| compound | functional | remark | ρ [g/cm³] |
|---|---|---|---|
| amorphous Sb85Sc15 oxide | ML-r2SCAN+rVV10 | a learned potential made the glass | 5.49 |
| amorphous Ge0.55Al0.45O1.78 | ML-r2SCAN+rVV10 | a learned potential made the glass | 3.80 |
| amorphous Ag55Si37Zn8 oxide | ML-r2SCAN+rVV10 | a learned potential made the glass | 5.17 |
| amorphous Se0.39S0.36Ge0.25 | ML-r2SCAN+rVV10 | a learned potential made the glass | 3.37 |
| amorphous zinc indium gallium oxide (In/(Zn+In+Ga) = 0.31, Ga/(Zn+In+Ga) = 0.21) | ML-r2SCAN+rVV10 | a learned potential made the glass | 5.96 |
| amorphous Ta0.66La0.18Zr0.16O2.24 | ML-r2SCAN+rVV10 | a learned potential made the glass | 7.25 |
| amorphous Fe62Al15Ca13B10 oxide | ML-r2SCAN+rVV10 | a learned potential made the glass | 4.19 |
| amorphous Zr44W36In20 oxide | ML-r2SCAN+rVV10 | a learned potential made the glass | 5.99 |
| amorphous Hf51Si41Al8 oxynitride with 53% N | ML-r2SCAN+rVV10 | a learned potential made the glass | 6.85 |
| amorphous W34Nb17Zr44Sc5 | ML-r²SCAN | a learned potential made the glass | 10.01 |
| amorphous Si44P38Y18 oxide | ML-r2SCAN+rVV10 | a learned potential made the glass | 2.85 |
| amorphous Zr0.84Mg0.16Ox | ML-r2SCAN+rVV10 | a learned potential made the glass | 5.24 |
| amorphous Al0.55Si0.28P0.17O1.81 | ML-r2SCAN+rVV10 | a learned potential made the glass | 2.62 |
| amorphous Fe76Co17Ta7 | ML-r²SCAN | a learned potential made the glass | 8.81 |
| amorphous Te0.6Sb0.25Se0.08Si0.07 | ML-r2SCAN+rVV10 | a learned potential made the glass | 5.45 |
| amorphous Si71B29 oxynitride with 59% N | ML-r2SCAN+rVV10 | a learned potential made the glass | 2.56 |
| amorphous Ge30Sn26W23Zn21 oxide | ML-r2SCAN+rVV10 | a learned potential made the glass | 5.60 |
| amorphous Ta0.81La0.12Al0.07Ox | ML-r2SCAN+rVV10 | a learned potential made the glass | 7.24 |
| amorphous Hf0.47La0.33Sr0.12Bi0.08O1.68 | ML-r2SCAN+rVV10 | a learned potential made the glass | 7.64 |
| amorphous Si0.38Al0.32B0.3O1.69 | ML-r2SCAN+rVV10 | a learned potential made the glass | 2.28 |
| amorphous Fe58Hf26Co16 | ML-r²SCAN | a learned potential made the glass | 10.43 |
| amorphous Zr29Ag21Te39Se11 | ML-r2SCAN+rVV10 | a learned potential made the glass | 6.60 |
| amorphous Zr55Al45 oxynitride with 16% N | ML-r2SCAN+rVV10 | a learned potential made the glass | 4.63 |
| amorphous Ti0.38Bi0.32Si0.21Nb0.09O1.89 | ML-r2SCAN+rVV10 | a learned potential made the glass | 5.41 |
| amorphous Ta0.53Ti0.28W0.1Zr0.09O2.37 | ML-r2SCAN+rVV10 | a learned potential made the glass | 6.40 |
| amorphous Zn61Ca39 oxynitride with 36% N | ML-r2SCAN+rVV10 | a learned potential made the glass | 4.30 |
| amorphous Fe0.54P0.32W0.07Ta0.07 | ML-r²SCAN | a learned potential made the glass | 8.70 |
| amorphous Sn54Ga37Zn9 oxide | ML-r2SCAN+rVV10 | a learned potential made the glass | 6.15 |
| amorphous scandium oxide | ML-r2SCAN+rVV10 | a learned potential made the glass | 3.81 |
| amorphous ZnMgOx (Zn:Mg = 60:40) | ML-r2SCAN+rVV10 | a learned potential made the glass | 4.47 |
| amorphous LaAlOx (La:Al = 51:49) | ML-r2SCAN+rVV10 | a learned potential made the glass | 4.99 |
| amorphous Se0.74Te0.15Si0.11 | ML-r2SCAN+rVV10 | a learned potential made the glass | 4.24 |